Surrogate-model predictions

formula & functional & remark & interfacial work of separation [J/m^2] \\
\hline
lanthanum oxide (0001)/CuAu(101) interface & ML-predicted r2SCAN+rVV10 & this method failed a lab check: a work of adhesion's change between two substrates & 0.82 \\
body-centered cubic potassium(110) covered by inverse perovskite Ti$_3$InN(110) & ML-predicted r2SCAN+rVV10 & - & 1.08 \\
cubic HfRu(111) covered by face-centered cubic gold(111) & ML-predicted r2SCAN+rVV10 & - & 3.48 \\
rhombohedral copper indium oxide (01$\bar{1}$2) covered by B1 neodymium monotelluride (100) & ML-predicted r2SCAN+rVV10 & this method failed a lab check: work of separation & 1.53 \\
NiSb(0001) [P6₃/mmc]/RbLaS₂(0001) [R3̄m] junction & ML-predicted r2SCAN+rVV10 & this method failed a lab check: work of separation & 0.25 \\
orthorhombic TcP$_3$(100) covered by tetragonal pentamolybdenum trisilicide (100) & ML-predicted r2SCAN+rVV10 & this method failed a lab check: work of separation & 3.63 \\
m-LaVO$_4$(010) covered by tetragonal silver gallium selenide (110) & ML-predicted r2SCAN+rVV10 & - & 0.71 \\
trigonal Ag$_2$BaS$_2$(10$\bar{1}$1) covered by cementite-type Cr$_3$C(001) & ML-predicted r2SCAN+rVV10 & this method failed a lab check: work of separation & 1.89 \\